Neural-network predictions for materials that may not exist (not simulated directly)

## Sr₀.₅Pb₀.₅Hf₀.₇₅Ge₀.₂₅O₃/SrZr₀.₂₅Sn₀.₇₅O₃ heterojunction on a (001) KNbO₃ substrate
an ML model of a dielectric-dependent hybrid + SOC results
remark: this method failed a lab check
CBM of the second layer relative to the first layer: 0.12 eV

## Ba0.5Pb0.5HfO3/BiAl0.5Y0.5O3 on KNbO3(001)
an ML model of a dielectric-dependent hybrid + SOC results
remark: this method failed a lab check
CBM of the second layer relative to the first layer: -0.31 eV

## LaScO3/Ba0.5Sr0.5TiO3 on SrHf0.5Sn0.5O3(001)
an ML model of a dielectric-dependent hybrid + SOC results
remark: this method failed a lab check
CBM of the second layer relative to the first layer: -2.64 eV

## NaTaO₃/Sr₀.₅Pb₀.₅TiO₃ heterojunction on a (001) SrTiO₃ substrate
an ML model of a dielectric-dependent hybrid + SOC results
remark: this method failed a lab check
CBM of the second layer relative to the first layer: -0.46 eV

## AgSbO₃/BiAl₀.₇₅Sc₀.₂₅O₃ heterojunction on a (001) PbTiO₃ substrate
an ML model of a dielectric-dependent hybrid + SOC results
remark: this method failed a lab check
CBM of the second layer relative to the first layer: 2.15 eV

## β-(Al₀.₇₅Ga₀.₂₅)₂O₃/β-Ga₂O₃ heterojunction on a (2̄01) β-AlIn₀.₂₅Ga₀.₇₅O₃ substrate
an ML model of a dielectric-dependent hybrid + SOC results
remark: this method failed a lab check
CBM of the second layer relative to the first layer: -1.23 eV

## K₀.₅Ag₀.₅NbO₃/KNbO₃ heterojunction on a (001) LaGaO₃ substrate
an ML model of a dielectric-dependent hybrid + SOC results
remark: this method failed a lab check
CBM of the second layer relative to the first layer: -0.09 eV

## NaTaO₃/KTaO₃ heterojunction on a (001) K₀.₅Ag₀.₅SbO₃ substrate
an ML model of a dielectric-dependent hybrid + SOC results
remark: this method failed a lab check
CBM of the second layer relative to the first layer: -0.41 eV

## β-(Al₀.₁₂₅Ga₀.₈₇₅)₂O₃/β-Al₀.₂₅In₀.₅Ga₁.₂₅O₃ heterojunction on a (2̄01) β-Al₀.₂₅Ga₁.₇₅O₃ substrate
an ML model of a dielectric-dependent hybrid + SOC results
remark: this method failed a lab check
CBM of the second layer relative to the first layer: -0.27 eV

## Ca₀.₅Pb₀.₅TiO₃/KSbO₃ heterojunction on a (001) NdGaO₃ substrate
an ML model of a dielectric-dependent hybrid + SOC results
remark: this method failed a lab check
CBM of the second layer relative to the first layer: -2.24 eV

## CaTiO₃/SrSnO₃ heterojunction on a (001) Sr₀.₅Ca₀.₅Zr₀.₇₅Ti₀.₂₅O₃ substrate
an ML model of a dielectric-dependent hybrid + SOC results
remark: this method failed a lab check
CBM of the second layer relative to the first layer: -0.07 eV

## K0.5Na0.5TaO3/PbZr0.25Ge0.75O3 on K0.5Ag0.5NbO3(001)
an ML model of a dielectric-dependent hybrid + SOC results
remark: this method failed a lab check
CBM of the second layer relative to the first layer: 0.16 eV